Crystal	Functional	Remark	n-type SBH [eV]
NaCl-type TbAs (100)/orthorhombic GeSe (001) interface, coincidence cell 2	ML-r²SCAN+rVV10 with HSE06 band edges	this method failed a lab check; 4f levels left out	0.9
cubic ZrRu (100)/tetragonal AgAlSe2 (101) interface	ML-r²SCAN+rVV10 with HSE06 band edges	this method failed a lab check	0.7
tetragonal TiAl (001)/hexagonal BaAgSb (0001) interface	ML-r²SCAN+rVV10 with HSE06 band edges	this method failed a lab check	0.8
Fd-3m LiGa(110) on Ima2 Ba2In2O5(100)	ML-r²SCAN+rVV10 with HSE06 band edges	this method failed a lab check	0.4
L12 ThRh3 (110)/α-CaF2 (110) interface	ML-r²SCAN+rVV10 with HSE06 band edges	this method failed a lab check	2.8
body-centered cubic Nb (110)/layered hexagonal MgMoN2 (0001) interface	ML-r²SCAN+rVV10 with HSE06 band edges	this method failed a lab check	1.5
face-centered cubic Au (110)/orthorhombic SrSi6N8 (010) interface	ML-r²SCAN+rVV10 with HSE06 band edges	this method failed a lab check	2.9
bcc Cr (100)/cubic antiperovskite Sr3BiN (110) interface	ML-r²SCAN+rVV10 with HSE06 band edges	this method failed a lab check	0.4
Pm-3m Ti3AlN(100) on Pnma SrCaSi(001)	ML-r²SCAN+rVV10 with HSE06 band edges	this method failed a lab check	0.4
rock-salt NbN (100)/rhombohedral LaCuO2 (01-12) interface	ML-r²SCAN+rVV10 with HSE06 band edges	this method failed a lab check	0.9
P-3m1 Sb2Te(0001) on Pnma BaSi2O5(100)	ML-r²SCAN+rVV10 with HSE06 band edges	this method failed a lab check	4.6
Cmcm TiSi2(021) on I4/mcm CsN3(110)	ML-r²SCAN+rVV10 with HSE06 band edges	this method failed a lab check	4.2